Rough figures, taken from calculations and perturbed at random.

Modelling the Al–Be complex (Al<sub>Ga</sub>–Be<sub>Ga</sub>) in beta-Ga<sub>2</sub>O<sub>3</sub> with approximate HSE06, one finds that the ε(0/−1) − E<sub>v</sub> is 1.17 eV.
Note on the O–S complex (O<sub>N</sub>–S<sub>N</sub>) in cubic BN: ε(+2/0) − E<sub>v</sub> with approximate r2SCAN is 4.5 eV.
Here the ε(+1/0) − E<sub>v</sub> for the Ca–Mn complex (Ca<sub>Ga</sub>–Mn<sub>Ga</sub>) in GaN is given by approximate r2SCAN as 0.6 eV.
Note on the Ge–S complex (Ge<sub>Ga</sub>–S<sub>O</sub>) in beta-Ga<sub>2</sub>O<sub>3</sub> (C2/m, monoclinic) (remark: Ge_Ga–S_O(+5) may not be converged; the host may rearrange around Ge_Ga–S_O(+5)): ε(+5/+3) − E<sub>v</sub> with approximate HSE06 is about 0.99 eV.
For reference, the approximate HSE06 ε(0/−2) − E<sub>v</sub> for the N–H complex (N<sub>O</sub>–H<sub>i</sub>) in bixbyite Y<sub>2</sub>O<sub>3</sub> is about 4.5 eV.
Entry for the Ge–Hf complex (Ge<sub>Y</sub>–Hf<sub>Y</sub>) in cubic Y<sub>2</sub>O<sub>3</sub> (Ia-3, cubic): approximate PBE0 ε(+2/0) − E<sub>v</sub> = 3.1 eV.
Modelling the O–O complex (O<sub>C</sub>–O<sub>i</sub>) in 4H-SiC with approximate HSE06, one finds that the ε(+2/0) − E<sub>v</sub> is about 0.1 eV.
The approximate HSE06 ε(+2/0) − E<sub>v</sub> for the H–H complex (H<sub>i</sub>–H<sub>i</sub>) in cubic Y<sub>2</sub>O<sub>3</sub> (Ia-3, cubic) is 3.3 eV.
In this work, the ε(−1/−2) − E<sub>v</sub> for the Mg–vacancy complex (Mg<sub>Sc</sub>–V<sub>O</sub>) in cubic Sc<sub>2</sub>O<sub>3</sub> (remark: at or just beyond a band edge in HSE06) at the approximate r2SCAN level is about 4.36 eV.
Question: For the Y–Y complex (Y<sub>Hf</sub>–Y<sub>Zr</sub>) in HfZrO<sub>4</sub> (Pc, monoclinic, modeled as an ordered alloy) (remark: the host may rearrange around Y_Hf–Y_Zr(+2); the host may rearrange around Y_Hf–Y_Zr(+1)), what is the ε(+2/+1) − E<sub>v</sub> in approximate r2SCAN? Answer: 0.00 eV.
The entry for the Cl–Si complex (Cl<sub>C</sub>–Si<sub>C</sub>) in 4H-SiC records the approximate r2SCAN ε(+3/+2) − E<sub>v</sub> as 0.6 eV.
For the ε(0/−2) − E<sub>v</sub> for the Be–C complex (Be<sub>B</sub>–C<sub>B</sub>) in cubic BN, the approximate HSE06 value is about 5.89 eV.
